{"compound": "cubic MgAu(110)/orthorhombic SrY₂O₄(100) interface", "method": "ML-r2SCAN+rVV10", "remark": "this method failed a lab check", "work of separation per unit area [J m⁻²]": 0.96}
{"compound": "6H-Ba₃HoRu₂O₉", "method": "ML-r²SCAN", "remark": "without LO-TO splitting", "highest optical phonon frequency at Γ [cm^-1]": 798}
{"compound": "Zr2Ga on GaP(001)", "method": "ML-r2SCAN with HSE06 band edges", "remark": "this method failed a lab check", "φBn [eV]": 1.03}
{"compound": "NaAcS₂", "space_group": "R3̄m", "system": "(101̄4) slab", "method": "ML-r²SCAN", "ionization energy [eV]": 4.95}